Estimates, from a fitted model

For each compound: ML-estimated band gap energy [electron volts]; ML-estimated melting point [kelvins]; ML-estimated polycrystalline Young's modulus [GPa]; ML-estimated Debye characteristic temperature [K]
Ca₀.₆₇Mg₀.₃₃S 4.48 2109 103 444
Cs0.9Rb0.1F 9.55 928 26.6 173
SmSCl 2.92 1444 71 259
CuGeAsS 1.23 1041 89 306
TlInS₀.₀₄Se₁.₉₆ 1.34 1021 35.9 150
Al3BC3 2.51 1991 250 800
Rb3Zn0.1Bi0.9S3 2.28 973 21.8 153
Ca₃Sn₃PdCd₃S₁₃ 1.84 1176 54 247
Hg₀.₈Zn₀.₂Se 0.40 1088 44.3 162
NbFe2BiS6 0.61 1281 63 259
Er₄RuSe₄O₄ 0.58 1772 103 264
Fm3̄m Ca₀.₉₇Bi₀.₀₃O 5.42 2807 184 606
AgCu₂P₀.₈As₀.₂Se₄ 1.31 917 54 216
Ama2 KSr₃.₉₄Ba₀.₀₆B₃O₉ 5.36 1680 77 368
KBr₀.₉₂Cl₀.₀₈ 7.13 967 19.4 173
ordered In₀.₅Ga₀.₅S 1.84 1063 51 243